These calculated values have been blurred a little, so none is exact.

We report the approximate r²SCAN (Ansatz, on VASP's structure) segregation energy ΔE<sub>seg</sub> vs. bulk for Si-site Ga at the junction of amorphous Ti<sub>0.50</sub>(Si,Ge)0.50 with Si<sub>0.5</sub>Ge<sub>0.5</sub> (wide sample no. 3, plane 3, site no. 1, local environment: 1 Ge, 3 Si) as about -0.2 eV.
The approximate r²SCAN (Ansatz, on VASP's structure) number for the segregation energy ΔE<sub>seg</sub> vs. bulk of Ga_Si at the a-Ti<sub>0.50</sub>Si<sub>0.50</sub>/Si contact (plane 3, site 1, 4 Si neighbours, sample 26) is -1.09 eV.
In the approximate r²SCAN (VASP, relaxed) description of substitutional Ga on Si site 4 (4 Ti and 4 Si neighbors) in layer 1 of the a-Ti<sub>0.50</sub>Si<sub>0.50</sub>/Si interface (sample 3), the segregation energy ΔE<sub>seg</sub> vs. bulk is -1.1 eV.
In the case of substitutional P on Si site 4 (1 Ti and 4 Si neighbors) in layer 2 of the a-Ti<sub>0.33</sub>Si<sub>0.67</sub>/Si interface (sample 2), the segregation energy ΔE<sub>seg</sub> vs. bulk from approximate HSE06 with spin–orbit coupling is -0.7 eV.
Approximate HSE06 with spin–orbit coupling puts the segregation energy ΔE<sub>seg</sub> vs. bulk for C_i in the film of the a-Ti<sub>0.50</sub>(Si,Ge)0.50/Si<sub>0.5</sub>Ge<sub>0.5</sub> contact stack (site 3, neighbors Ti ×1 and Ge ×4, sample #16) at 0.7 eV.
